Machine-learning estimates (not first-principles results).

tetragonal ZrNb<sub>2</sub>AlFe<sub>9</sub>C<sub>4</sub> [I-4m2, tetragonal]
functional: ML-r²SCAN
ω<sub>p</sub>: 1.88 eV